WPdMg (space group P4/nmm, #129)
functional: ML-DFT-r2SCAN
maximum plasma frequency: 5.38 eV

EuScGe (space group I4/mmm)
functional: ML-DFT-r2SCAN
abs(P(EF)): 86.0 %

GaCr5Se8 (space group C2/m, #12)
functional: ML-DFT-r2SCAN
cell volume per atom: 21.2 Å³ per atom

Y6MgAg5 (space group Immm, #71)
functional: ML-DFT-r2SCAN
reflectivity for light of wavelength 450 nm: 38.6 %